A fitted model's guesses for real and hypothetical materials

ML-HSE06+SOC predicts that the junction between In<sub>0.125</sub>Ga<sub>0.875</sub>As<sub>0.25</sub>Sb<sub>0.75</sub> and Al<sub>0.3125</sub>Ga<sub>0.6875</sub>As<sub>0.25</sub>Sb<sub>0.75</sub> grown on InAs(110) (remark: this method failed a lab check) has an electron barrier from the first layer into the second of 0.31 eV.
ML-r2SCAN+rVV10 gives the 1L-ZrS<sub>2</sub>/In(001) interface a unrelaxed work of separation of 0.53 J/m².
ML-r2SCAN+rVV10 predicts that Nb(110) on layered boron nitride-type BN(0001) (remark: this method failed a lab check) has a work of separation of 0.65 J/m².
ML-r2SCAN+rVV10 predicts that Ta<sub>2</sub>Sn<sub>2</sub>O<sub>7</sub> in C2/c has a bulk modulus of 83 GPa.
ML-r2SCAN gives amorphous 26.6Y<sub>2</sub>O<sub>3</sub>·40.5HfO<sub>2</sub>·32.9SrO (remark: a learned potential made the glass) a static dielectric constant of 16.9.
ML-r2SCAN predicts that the (101) surface plane of Ni<sub>4</sub>Hf<sub>3</sub>As<sub>4</sub> in I-42m has an ionization potential of 4.43 eV.
ML-r2SCAN gives NaFeY4Se4Te4 in F-43m an electron effective mass of 4.7 m_e.
ML-HSE06 predicts that Re<sub>5</sub>As<sub>6</sub>P<sub>4</sub>F<sub>5</sub> in P2<sub>1</sub>/c has an estimated band gap of 1.27 eV.
ML-r2SCAN predicts that Pd<sub>6</sub>BaLa in P4/mmm has a plasma frequency of 3.74 eV.
ML-r2SCAN predicts that WRhIr<sub>17</sub>Ni<sub>3</sub> in Cmmm has a shear modulus of 197 GPa.
ML-r2SCAN predicts that AuPdMo in I4mm has a formation energy of 0.01 eV/atom.
ML-r2SCAN gives Cu<sub>2</sub>CsF<sub>7</sub> in C2/c a shear modulus of 14.7 GPa.